This document contains no calculations or measurements, only machine-learned estimates of what each named method would give. Some random noise has been added.

Estimated segregation energy (minimum dopant energy over interface sites minus its energy within the semiconductor) for interstitial Mo placed at the Zr5Ge3 (Mn5Si3 type)-on-Si(001) interface (remark: an idealized interface) (ML-predicted r2SCAN): -2.54 eV.
The predicted pair dissociation energy (energy needed to split the neutral pair into isolated neutral defects) for the first-neighbour pair formed by an extra Pd atom between lattice sites and a single Ru interstitial in Ge, using ML-predicted HSE06, is 1.0 eV.
Q: What is the ML-predicted HSE06 stepwise interstitial binding energy for the dopant-decorated vacancy SnV in Ge (Fd-3m) with the Ti interstitial attached (remark: all defects neutral)? A: 2.3 eV.
If ML-predicted r2SCAN is used for C substituting for Si placed at the Nb6C5-on-Si(111) interface (remark: an idealized interface), the resulting segregation energy (dopant energy at the best interface site minus that inside the semiconductor) is -1.1 eV.
Using ML-predicted HSE06, we find that the pair binding energy for a single B interstitial as a nearest neighbour of O at a site normally held by N in cubic BN (remark: all defects neutral) is about 0.9 eV.
